Estimated by a model fitted to DFT

| Crystal | Method | Remark | Work of separation [J/m²] |
|---|---|---|---|
| PtSi(100)/WN(10$\bar{1}$2) stack | estimated r²SCAN+rVV10 | - | 4.45 |
| CoPt(100)/MgH$_2$(110) stack | estimated r²SCAN+rVV10 | this method failed a lab check: work of separation | 2.47 |
| CuZn(110)–CoSi(001) (FeSi type) interface | estimated r²SCAN+rVV10 | this method has passed no lab check, and failed one on pairs that react | 2.99 |
| MgAu(111)/Ru$_2$Si(001) stack | estimated r²SCAN+rVV10 | - | 2.77 |
| Pt$_3$Sn(111)–YAlO$_3$(010) (orthorhombic perovskite type) interface | estimated r²SCAN+rVV10 | this method failed a lab check: a work of adhesion's change between two substrates | 2.19 |
| NbGa$_3$(101)/LiPb(10$\bar{1}$1) stack | estimated r²SCAN+rVV10 | - | 1.83 |
| RbTbSe$_2$(11$\bar{2}$0)/GaS(0001) stack | estimated r²SCAN+rVV10 | - | 0.29 |
| TbTe(100)/ZnTe(100) stack | estimated r²SCAN+rVV10 | this method failed a lab check: work of separation | 0.93 |